Neural-network predictions (not calculations)

Calculations on Ho₄Zr₃CoS₁₂ (R3̄c) with ML-hybrid DFT (HSE06) (remark: 4f levels left out) yield a predicted band gap with SOC of 0.5 eV.
With ML-DFT (r2SCAN), we obtain for Lu2Mn12P7 (P-6) a predicted band gap with SOC of 0.0 eV.
With ML-DFT (r2SCAN), we obtain for SrRh₄As₃ (P6₃/mcm) a predicted band gap with SOC of 0.0 eV.
Calculations on MgHgZn₂S₄ (I4̄) with ML-hybrid DFT (HSE06) yield a predicted band gap with SOC of 2.6 eV.
Calculations on Al(IO₃)₃ (P6₃) with ML-r²SCAN+U yield a predicted band gap with SOC of 4.0 eV.
Calculations on Cs₂Cu₂TiGeS₆ (C2) with ML-hybrid DFT (HSE06) yield a predicted band gap with SOC of 2.6 eV.
With ML-r²SCAN+rVV10, we obtain for C₁₀H₁₈N₄O₄S₃ (P1̄) a predicted band gap with SOC of 3.6 eV.
Calculations on CsPaAs₂ (R3̄m) with ML-hybrid DFT (HSE06) yield a predicted band gap with SOC of 1.7 eV.
With ML-hybrid DFT (HSE06), we obtain for Cs₂Pt(NO₂)₂Cl₂ (Cmce) a predicted band gap with SOC of 3.2 eV.
With ML-r²SCAN+rVV10, we obtain for CrCo₂Sb₃Te₄As₂ (P3̄m1) a predicted band gap with SOC of 0.0 eV.
With ML-hybrid DFT (HSE06), we obtain for Rb₂ZrSe₂S (C2/m) a predicted band gap with SOC of 2.5 eV.
With ML-r²SCAN+U, we obtain for TlNi2TiO6 (R3) a predicted band gap with SOC of 0.2 eV.
Calculations on Sc₂Te₂Se (Ibam) with ML-hybrid DFT (HSE06) yield a predicted band gap with SOC of 0.3 eV.
With ML-r²SCAN+rVV10, we obtain for Ba₂LaGaTe₅ (Cmc2₁) a predicted band gap with SOC of 0.5 eV.
Calculations on BaTa2O6 (Pnma) with ML-hybrid DFT (HSE06) yield a predicted band gap with SOC of 4.7 eV.
With ML-hybrid DFT (HSE06), we obtain for Al₇VW₁₂O₄₈ (P1) a predicted band gap with SOC of 3.2 eV.